Machine-learning estimates, not calculations

[ML-predicted HSE06] HfO2 (Pca21), Te migration by the vacancy mechanism, polar orthorhombic, on O's site, paired with a vacancy of O, charge +1: kinetic barrier to long-range diffusion = 2.85 eV
[ML-HSE06] bixbyite In2O3, vacancy on the In sublattice next to one Nb atom in place of a host In atom: neutral-state association energy = 3.12 eV
[ML-HSE06] rutile TiO2, complex of one Hf atom in place of a host Ti atom and the Sb-on-Ti substitution at nearest-neighbour separation: complex binding energy with E_F at mid-gap = -0.07 eV
[ML-estimated r2SCAN] TiSi2 (Fddd), Mg(Si) diffusing via V(Si), C54: migration energy = 1.25 eV
[surrogate HSE06] rutile SnO2 (P42/mnm), F replacing an O atom paired with a Co atom at an interstitial site: binding energy (positive if they attract) (F_O(+1) + Co_i(+1) → F_O–Co_i(+2)) = -0.28 eV
[surrogate HSE06] α-Al2O3, Hf on the Al sublattice and substitutional As on the O site side by side (remark: shallow levels aren't counted): (+3/+2) level measured from the valence band maximum = 1.45 eV
[estimated HSE06] α-Ge, Ru on Ge's site next to Te on Ge's site (remark: shallow levels aren't counted): thermodynamic charge transition level (+2/+1) from the valence band = 0.59 eV
[ML-estimated HSE06] β-Ga2O3 (C2/m), substitutional B on the Ga sublattice paired with the Ga vacancy (remark: shallow levels aren't counted): thermodynamic charge transition level (-1/-2) from the valence band = 1.96 eV
[estimated HSE06] zinc-blende InP, substitutional Na on the In sublattice paired with an extra, interstitial Cu atom: neutral complex dissociation energy = 1.96 eV
[surrogate r2SCAN] InGaZnO4 (P2/m), phosphorus migration by the interstitial mechanism, ordered crystalline, charge +3: rate-limiting migration barrier = 1.74 eV
[surrogate r2SCAN] SiC, +3 state of Re atom at an interstitial site, 3C: migration barrier = 2.47 eV
[ML-HSE06] cuprite Cu2O, K_Cu-Na_Cu complex: binding energy with pair and constituents neutral = 0.04 eV
[ML-predicted HSE06] zinc-blende ZnSe, nearest-neighbour configuration of Co at an interstitial site and a single C atom replacing Zn (remark: shallow levels aren't counted): transition level above valence band (+1/-1) = 1.68 eV
[ML-estimated HSE06] zinc-blende GaSb (F-43m), nearest-neighbour configuration of one W atom in place of a host Ga atom and N on the Sb sublattice: binding energy (attraction positive) for N_Sb(0) + W_Ga(0) → N_Sb–W_Ga(0) = 0.47 eV
[surrogate HSE06] sinoite (Si2N2O), S on O's site next to Sc on Si's site (remark: shallow levels aren't counted): transition level for +1/0 relative to the VBM = 1.42 eV
[ML-HSE06] Si-I, Ru atom occupying a Si site beside Al replacing a Si atom: neutral complex dissociation energy = 1.66 eV
[surrogate HSE06] diamond, P-on-C substitution next to F at an interstitial site: binding energy (attraction positive) for P_C(+1) + F_i(-1) → P_C–F_i(0) = 0.97 eV
[surrogate HSE06] wurtzite AlN, Be on Al's site next to interstitial Na: defect-pair binding energy for Be_Al(0) + Na_i(+1) → Be_Al–Na_i(+1) = 0.49 eV
[surrogate HSE06] zinc-blende ZnTe, vacancy-assisted Mg on Zn sites (with V_Zn) carrying total charge -2: kinetic barrier to long-range diffusion = 1.3 eV
[ML-estimated HSE06] monoclinic ZrO2, manganese atom at an interstitial site beside scandium at a zirconium site: binding energy (positive if they attract) (Sc_Zr(-1) + Mn_i(+1) → Sc_Zr–Mn_i(0)) = 0.53 eV
[surrogate r2SCAN] Y3Al5O12 (Ia-3d), interstitially diffusing Ga in the +3 charge state, garnet: migration energy = 0.86 eV
[ML-estimated r2SCAN] HfSiO4 (I41/amd), interstitial Ar atom with charge 0, zircon-type: hopping barrier for long-range diffusion = 0.18 eV
[ML-estimated HSE06] hexagonal La2O3 (P-3m1), substitutional Mg on the La site immediately neighbouring P on the O sublattice: binding energy of the neutral pair = 2.96 eV
[ML-predicted HSE06] bulk 2H-WSe2, nearest-neighbor pair of Re in place of one W atom and a Ba_W substitution: complex binding energy, Ba_W(-2) + Re_W(+1) → Ba_W–Re_W(-1) = 0.96 eV